Neural-network predictions for known or invented materials (not first-principles results).

Task: estimate the ML-r2SCAN+rVV10 result for a (301) slab of SnS$_{2}$ (tin disulfide) [I4/mcm, no. 140].
Answer: electron work function 5.21 eV

Task: estimate the ML-DFT-r2SCAN result for K4UO5 [I4/m].
Answer: formation energy -2.49 eV atom⁻¹

Task: estimate the ML-r2SCAN with HSE06 band edges result for a Ni$_{3}$Sn$_{4}$/AlGaN$_{2}$(0001) stack (remark: this method failed a lab check).
Answer: barrier height Φ$_{Bn}$ 1.71 eV

Task: estimate the ML-r2SCAN+rVV10 with HSE06 band edges result for a S vacancy in ScSb$_{3}$As$_{2}$Se$_{8}$S$_{2}$ [P$\bar{1}$, no. 2] (Δμ at the growth limit of lowest defect ΔH$_{f}$) (remark: further charges may be stable).
Answer: E$_{form}$ (E$_{F}$ at midgap) 1.20 eV

Q: What does ML-DFT-r2SCAN give for a Re$_{2}$P/AlGaAs$_{2}$(110) stack?
A: The interfacial energy σ is 1.51 J m⁻².

Q: What does ML-r2SCAN+rVV10 give for amorphous Al61Y16Sc16Si7 oxide (remark: a learned potential made the glass)?
A: The formation energy is -3.41 eV atom⁻¹.

Task: estimate the ML-DFT-r2SCAN result for a (111) slab of Cu$_{3}$As (tricopper arsenide) [Pm$\bar{3}$m, no. 221].
Answer: r²SCAN adsorption energy of CO -0.83 eV

Task: estimate the ML-r2SCAN with HSE06 band edges result for H at an interstitial site in CuVO$_{3}$ [C2/m, no. 12] (remark: further charges may be stable).
Answer: trap level E$_{t}$ − E$_{v}$ (+1/0) 1.00 eV